None of the values below was calculated or measured; each is a machine-learned estimate of what the named method would yield. Some random noise has been added.

If surrogate HSE06 is used for the first-neighbour pair formed by the Br_Ge substitutional defect and the Cu-on-Ge substitution in SiGe (F-43m), the resulting defect-pair binding energy (all species neutral, positive for attraction) is 1.87 eV.
At the surrogate HSE06 level, the interstitial trapping energy (energy before capture minus energy after, neutral charge states throughout) for silicon containing a single Pt interstitial attached to the vacancy-dopant cluster In2V is about 3.4 eV.
In this work, the segregation energy (best interface site versus semiconductor bulk, negative values favour pile-up) for one Ru atom in an interstitial position at an interface site in the amorphous Sn0.6Zn0.4O1.6/Si(001) stack (remark: an idealized interface; a learned potential made the glass) at the surrogate r2SCAN level is 0.0 eV.
The value we adopt for the surrogate r2SCAN dopant segregation energy (best interface site relative to the semiconductor interior, negative if the interface is preferred) of an interface between PtSn2 (relaxed from COD 1539835) and Si(001) containing Zn at an interstitial site (remark: an idealized interface) is about -2.0 eV.
As for a defect pair in α-Al2O3 with one Zn atom in an interstitial position next to the W interstitial, the complex binding energy (sum of the two neutral formation energies minus that of the neutral pair) with surrogate HSE06 comes out at about -0.43 eV.
Here the attachment energy (one extra neutral interstitial joining a neutral cluster, positive if bound) for germanium containing the Cu interstitial attached to the In4V complex is given by surrogate HSE06 as 1.44 eV.
For one Cr atom in an interstitial position directly beside La on the Ga sublattice in GaP (remark: all defects neutral), the binding energy expected from surrogate HSE06 is about 0.9 eV.
Entry for the first-neighbour pair formed by one Zr atom in an interstitial position and Sb on the Ge sublattice in SiGe (F-43m) (remark: all defects neutral): surrogate HSE06 binding energy = 0.4 eV.
This section concerns one Nb atom in an interstitial position at the buried interface of Y2C-covered Si(001) (remark: an idealized interface), whose segregation energy (negative when the best interface site is more stable than a site inside the semiconductor) in surrogate r2SCAN is -2.0 eV.
Entry for TiN(001) on V2C(110) (ζ-Fe2N structure) with 7.3 atoms/nm² of N where the two meet (remark: this method has passed no lab check, and failed one on pairs that react): surrogate r2SCAN+rVV10 interfacial work of separation (both surfaces relaxed, impurity retained by the one that binds it more strongly) = about 1.8 J/m².
Note on Mo on Si(110) with an extra H atom between lattice sites at the interface (remark: an idealized interface): segregation energy per atom (most stable interface position minus a position inside the semiconductor) with surrogate r2SCAN is -1.24 eV.
For the separation energy per unit area (after relaxation, impurity kept on the side that minimizes the energy) for Cd(0001) bonded to B-ended aluminium diboride-type AlB2(0001) with a sheet density of 1.3e15 Ti atoms per cm² in between (remark: not checked against measurements), the surrogate r2SCAN value is about 2.95 J/m2.
The short answer is that the surrogate HSE06 binding energy of the added interstitial for germanium containing one Ag atom in an interstitial position attached to a monovacancy with four Be substituted in its first shell (remark: all defects neutral) is 2.8 eV.
With the surrogate HSE06 functional, the binding energy (cost of moving the two defects far apart, all species neutral) for the Sn-on-Ge substitution with interstitial Ag as its nearest neighbour in Ge (Fd-3m) works out to 0.6 eV.
Surrogate r2SCAN | interstitial Cu at the junction of amorphous Mg0.8Al0.2O1.1 and Si(001) (remark: an idealized interface; a learned potential made the glass) | segregation energy (dopant energy at the best interface site minus that inside the semiconductor) | -0.15 eV
Checked the surrogate HSE06 neutral binding energy (referenced to the two isolated neutral defects, positive if pairing is favoured) for As substituting for Se immediately neighbouring a single Ti adatom in monolayer WSe2 and got 1.8 eV.
This section concerns vanadium at an interstitial site and substitutional P on the Ge site side by side in Ge, whose defect binding energy (pair and separate parts all uncharged, positive means bound) in surrogate HSE06 is 1.0 eV.
The surrogate r2SCAN result for the film-substrate work of separation (including relaxation, with the impurity remaining on the surface where it is more stable) of the Sc(0001)/Si2N2O(110) (sinoite structure) boundary decorated with 10.9 atoms/nm² of P (remark: not checked against measurements) is 1.5 J/m2.
